These calculated values have been blurred a little, so none is exact

According to approximate HSE06 hybrid DFT, S_O-Li_i in beta-Ga2O3 (space group C2/m) has a transition level above valence band (+3/+1) of 1.6 eV.

At the approximate HSE06 hybrid DFT level, Sn_Ga-V_In in monoclinic InGaZnO4 (space group P2/m) (alloy with ordered site occupancy) (remark: Sn_Ga–v_In(-2) can rearrange into a lower defect; Sn_Ga–v_In can rearrange into a lower defect) shows a binding energy (positive if they attract) (Sn_Ga(+1) + v_In(-3) → Sn_Ga–v_In(-2)) of 0.95 eV.

According to approximate HSE06 hybrid DFT, Si_i diffusion in zinc-blende ZnS (neutral) (remark: At the highest saddle the closed shell isn't the lowest electronic state) has a migration barrier (in all three dimensions) of 0.58 eV.

According to approximate r2SCAN meta-GGA, vacancy-mediated Ga diffusion on the Zr sublattice in monoclinic ZrO2 (-5 charge state) (remark: The guest and the vacancy have formal charges of one sign, so they may repel, and be kept together only by the definition) has a migration barrier (along [0 1 0]) of 2.61 eV.

According to approximate HSE06 hybrid DFT, Ga_Si-S_C in 4H-SiC (remark: at or just beyond a band edge in HSE06) has a transition level above valence band (0/-1) of 2.91 eV.

At the approximate HSE06 hybrid DFT level, Cd_Ga-In_Ga in hexagonal GaN shows a binding energy (positive if they attract) (Cd_Ga(-1) + In_Ga(0) → Cd_Ga–In_Ga(-1)) of -0.3 eV.

At the approximate HSE06 hybrid DFT level, Cu_i diffusion in zircon-type ZrSiO4 (+2 charge state, unpaired electrons: 1) shows a migration barrier (along [0 0 1]) of 0.22 eV.

According to approximate HSE06 hybrid DFT, P_Si-P_Si in diamond cubic Si (space group Fd-3m) has a transition level above valence band (+2/+1) of 0.75 eV.

At the approximate r2SCAN meta-GGA level, Fe_i diffusion in bulk 2H-WSe2 (+1 charge state, unpaired electrons: 3) shows a migration barrier (within the (0 0 1) plane) of 0.49 eV.

According to approximate HSE06 hybrid DFT, Zn_Ga-V_Ga in zinc-blende GaAs (space group F-43m) (remark: Zn_Ga–v_Ga can rearrange into a lower defect) has a transition level below conduction band (-2/-3) of 0.78 eV.

According to approximate HSE06 hybrid DFT, Ba_Hf-W_Hf in monoclinic HfO2 has a transition level above valence band (+1/0) of 1.08 eV.

According to approximate HSE06 hybrid DFT, Fe migration by the interstitial mechanism in Al2O3 (space group R-3c) (corundum, charge +2) (remark: At the highest saddle the closed shell isn't the lowest electronic state; If the spin changes on the way, to 4 unpaired electrons, the barrier in r2SCAN could be as low as 3.06 eV; If the spin changes on the way, to 4 unpaired electrons, the barrier in HSE06 could be as low as 2.54 eV; If the spin changes on the way, to 2 unpaired electrons, the barrier in r2SCAN in the smaller cell could be as low as 3.61 eV) has a migration barrier (along [0 0 1]) of 4.75 eV.

According to approximate HSE06 hybrid DFT, Al_Si-Hf_Si in beta-Si3N4 (remark: some electrons of Al_Si–Hf_Si(-2) may be the host's own; some electrons of Al_Si–Hf_Si(-3) may be the host's own) has a transition level above valence band (-2/-3) of 5.46 eV.

At the approximate HSE06 hybrid DFT level, Zn_Cu-V_Cu in cuprite Cu2O shows a binding energy (positive if they attract) (Zn_Cu(+1) + v_Cu(-1) → Zn_Cu–v_Cu(0)) of 1.77 eV.

According to approximate HSE06 hybrid DFT, B_Mg-V_O in cubic MgO (space group Fm-3m) (remark: B_Mg–v_O can rearrange into a lower defect) has a transition level above valence band (+1/0) of 5.18 eV.

According to approximate r2SCAN meta-GGA, W migration by the interstitial mechanism in SnO (space group P4/nmm) (tetragonal, charge +3, unpaired electrons: 1) (remark: r2SCAN's barrier changed by +0.41 eV from the smaller supercell to the larger, so it may not be converged in the cell's size) has a migration barrier (within the (0 0 1) plane) of 1.71 eV.

At the approximate HSE06 hybrid DFT level, B on Si's site next to N on O's site in α-quartz SiO2 (space group P3221) shows a transition level above valence band (+1/0) of 1.78 eV.

According to approximate r2SCAN meta-GGA, B_i diffusion in bcc Mo has a migration barrier (in all three dimensions) of 1.16 eV.

According to approximate HSE06 hybrid DFT, Al on Hf's site next to Si on Hf's site in HfZrO4 (space group Pc) (an ordered alloy) (remark: the host may rearrange around Al_Hf–Si_Hf(+1); the host may rearrange around Al_Hf–Si_Hf(+2)) has a transition level above valence band (+2/+1) of 0.62 eV.

At the approximate HSE06 hybrid DFT level, N_O-Si_Al in rhombohedral perovskite LaAlO3 shows a transition level above valence band (+1/0) of 0.91 eV.

At the approximate HSE06 hybrid DFT level, Al on Y's site next to F on O's site in cubic Y2O3 (space group Ia-3) shows a transition level above valence band (+1/0) of 4.64 eV.

According to approximate HSE06 hybrid DFT, Zn on In's site next to Zn on In's site in zinc-blende InP (space group F-43m) (remark: the host may rearrange around Zn_In–Zn_In(0)) has a transition level above valence band (0/-2) of 0.21 eV.

According to approximate HSE06 hybrid DFT, C_N-O_N in wurtzite AlN has a binding energy (positive if they attract) (between neutral defects) of 4.81 eV.

According to approximate HSE06 hybrid DFT, Mg_In-Si_In in c-In2O3 (remark: the host may rearrange around Mg_In–Si_In(+2); the host may rearrange around Mg_In(+1)) has a binding energy (positive if they attract) (Mg_In(+1) + Si_In(+1) → Mg_In–Si_In(+2)) of 0.57 eV.

At the approximate HSE06 hybrid DFT level, Al on Ti's site next to Na on Sr's site in tetragonal SrTiO3 (space group I4/mcm) (remark: sensitive to the host's soft mode; the perfect host can distort, which the reference lacks; the host may rearrange around Al_Ti–Na_Sr(0)) shows a binding energy (positive if they attract) (between neutral defects) of 0.91 eV.

According to approximate HSE06 hybrid DFT, O_As-Si_Al in B3 AlAs has a transition level above valence band (+2/+1) of -0.06 eV.

According to approximate HSE06 hybrid DFT, Ti_i diffusion in bixbyite Sc2O3 (+4 charge state) (remark: r2SCAN's barrier changed by -0.44 eV from the smaller supercell to the larger, so it may not be converged in the cell's size; In r2SCAN a form with the displaced host atom further from the guest, or the host further rearranged, lies up to 0.1 eV below the lowest compact form) has a migration barrier (in all three dimensions) of 1.73 eV.

At the approximate HSE06 hybrid DFT level, F_O-Si_Ge in alpha-quartz GeO2 (space group P3_121) shows a binding energy (positive if they attract) (between neutral defects) of 0.54 eV.

At the approximate HSE06 hybrid DFT level, Te on As's site next to interstitial H in CuAu-I ordered InGaAs2 (space group P-4m2) (an ordered alloy) shows a binding energy (positive if they attract) (Te_As(+1) + H_i(+1) → Te_As–H_i(+2)) of -0.49 eV.

At the approximate HSE06 hybrid DFT level, Ga_Cd-Ga_Cd in zinc-blende CdTe shows a binding energy (positive if they attract) (Ga_Cd(+1) + Ga_Cd(+1) → Ga_Cd–Ga_Cd(+2)) of -0.49 eV.

According to approximate r2SCAN meta-GGA, P_i diffusion in rhombohedral LiTaO3 (+3 charge state) has a migration barrier (within the (0 0 1) plane) of 3.43 eV.

According to approximate r2SCAN meta-GGA, Mo_i diffusion in zinc-blende ZnSe (+3 charge state, unpaired electrons: 3) has a migration barrier (in all three dimensions) of 1.31 eV.